tetragonal silver gallium telluride (101)/hexagonal molybdenum disulfide (0001) interface | ML-r2SCAN+rVV10 | interface dipole 0.0 eV
tetragonal lanthanum oxychloride (001)/tetragonal hafnium silicate (100) interface | ML-r2SCAN+rVV10 | interface dipole -0.2 eV
tetragonal AlGaAs2(100) [zincblende (110)]/tetragonal tungsten trioxide (001) interface | ML-r2SCAN+rVV10 | interface dipole -0.9 eV
tetragonal platinum(II) sulfide (110)/cubic germanium telluride (100) interface | ML-r2SCAN+rVV10 | interface dipole 1.0 eV
cubic neodymium monotelluride (100)/cubic boron phosphide (110) interface | ML-r2SCAN+rVV10 | interface dipole -2.2 eV
tetragonal bismuth oxyiodide (001)/hexagonal SrAgP(10-10) interface | ML-r2SCAN+rVV10 | interface dipole 0.4 eV
cubic gold(100)/monoclinic strontium metaniobate (011) interface | ML-r2SCAN+rVV10 | interface dipole 1.0 eV
orthorhombic lead zirconate (100)/tetragonal PrSF(001) interface | ML-r2SCAN+rVV10 | interface dipole -0.7 eV
R-3m RbYS2(0001) on Fm-3m Ar(100) | ML-r2SCAN+rVV10 | interface dipole -0.3 eV
Pa-3 PdAs2(110) on I-4 Cu2ZnSnS4(100) | ML-r2SCAN+rVV10 | interface dipole -0.4 eV
rhombohedral RbYS2(10-14)/cubic barium selenide (100) interface, lattice match 2 | ML-r2SCAN+rVV10 | interface dipole 0.0 eV
indium monoselenide (0001) (P63/mmc)/trigonal CaMg2As2(10-11) interface | ML-r2SCAN+rVV10 | interface dipole 0.3 eV
Fm-3m K2S(111) on Fd-3m Sn(100), fit 2 | ML-r2SCAN+rVV10 | interface dipole -2.6 eV
rhombohedral RbDyO2(10-14)/tetragonal lanthanum oxyfluoride (100) interface | ML-r2SCAN+rVV10 | interface dipole -0.7 eV
cubic barium fluoride (111)/cubic germanium(100) interface | ML-r2SCAN+rVV10 | interface dipole -1.4 eV
cubic potassium magnesium fluoride (100)/hexagonal Zr2N2S(0001) interface | ML-r2SCAN+rVV10 | interface dipole -0.7 eV
cubic indium phosphide (111)B/hexagonal molybdenum diselenide (0001) interface, lattice match 2 | ML-r2SCAN+rVV10 | interface dipole 0.4 eV
P4/nmm PrOBr(001) on I-42d CuInSe2(110) | ML-r2SCAN+rVV10 | interface dipole -0.1 eV
orthorhombic Pd3S(110)/orthorhombic antimony selenide (100) interface | ML-r2SCAN+rVV10 | interface dipole 0.3 eV
hexagonal rhenium(0001)/orthorhombic germanium difluoride (011) interface, lattice match 2 | ML-r2SCAN+rVV10 | interface dipole 0.3 eV
orthorhombic copper monotelluride (001)/cubic copper niobium selenide (110) interface | ML-r2SCAN+rVV10 | interface dipole -0.2 eV
hexagonal Ti3Se4(10-10)/rhombohedral gallium oxide (01-12) interface | ML-r2SCAN+rVV10 | interface dipole -0.3 eV
monoclinic Pd7Se2(10-1)/cubic barium stannate (110) interface, lattice match 2 | ML-r2SCAN+rVV10 | interface dipole -0.1 eV
rhombohedral RbTbSe2(10-11)/tetragonal silver gallium sulfide (101) interface | ML-r2SCAN+rVV10 | interface dipole -1.7 eV
cubic scandium nitride (100)/tetragonal zinc phosphide (001) interface | ML-r2SCAN+rVV10 | interface dipole -0.7 eV
tetragonal CuAu(101)/trigonal hafnium disulfide (0001) interface | ML-r2SCAN+rVV10 | interface dipole -0.1 eV
cubic gallium phosphide (110)/orthorhombic disilicon dinitride oxide (100) interface | ML-r2SCAN+rVV10 | interface dipole -3.6 eV
Fm-3m TiN(100) on Pm-3m BaZrO3(100), fit 3 | ML-r2SCAN+rVV10 | interface dipole 0.5 eV
rhombohedral LiPb(10-11)/orthorhombic RuGa2(111) interface | ML-r2SCAN+rVV10 | interface dipole -1.1 eV
Pm-3m KTaO3(110) on R-3c Ga2O3(10-11) | ML-r2SCAN+rVV10 | interface dipole -0.9 eV
trigonal magnesium bromide (0001)/tetragonal CdZnTe2(100) [zincblende (110)] interface, lattice match 3 | ML-r2SCAN+rVV10 | interface dipole -0.1 eV
P42/mnm MoO2(100) on I-42d CuAlSe2(101) | ML-r2SCAN+rVV10 | interface dipole 0.8 eV